La2Ge5Mo3Pd [C2221]; ML-DFT-r2SCAN; K_0: 130 GPa
monolayer BiOCl on Rh(110); ML-r²SCAN+rVV10; W_ad (unrelaxed): 0.87 J/m2